Neural-network predictions for possibly hypothetical materials (not first-principles results).

When amorphous Sb26Ge10Se64 is calculated with ML-r²SCAN with HSE06's shift (remark: a learned potential made the glass; this method failed a lab check), the predicted Eg (Tauc) is 1.56 eV.
When rhombohedral Ga₆Ce₇Na₆ (R3̄) is calculated with ML-r²SCAN+U, the K0 is 29.1 GPa.
We ran ML-r²SCAN+rVV10 with HSE06 band edges on tetragonal CuAu (001)/cubic ZnSe (110) (remark: this method failed a lab check) and found that its n-type Schottky barrier height is 0.83 eV.
When triclinic AuCu₃GaCs₆Se₅S (P1̄) is calculated with ML-DFT (r2SCAN), the predicted E_gap is 1.19 eV.